Approximate values: calculated results with some random noise added.

The entry for migration of the tantalum interstitial in β-trisilicon tetranitride (#176, doubly positive, unpaired electrons: 3) records the approximate HSE06 migration barrier (along [0 0 1]) as about 1.96 eV.
Going by approximate r²SCAN+rVV10 with HSE06 band edges, the valence offset (film less substrate) for cubic Si(100) with an orthorhombic Sb2Se3(100) overlayer should be -0.12 eV.
What does approximate r²SCAN+rVV10 give for the work of separation of P6/mmm NbB2(10-11) on P4/nmm LaOCl(001) (remark: this method failed a lab check: work of separation)? about 1.17 J/m².
Estimated segregation energy per defect for a Σ5(210) grain boundary in Rh with B in hole 1 (approximate LDA (VASP, on a learned potential's structure, grain ang: 14, mesh ang: 45, relaxed ang: 10)): -1.07 eV.
Note that the approximate r²SCAN segregation energy (from the interior of In0.5Ga0.5P) for Cu_i at the In0.5Ga0.5P/GaAs(001) heterointerface (0.78×10¹⁴ per cm²) is -0.1 eV.
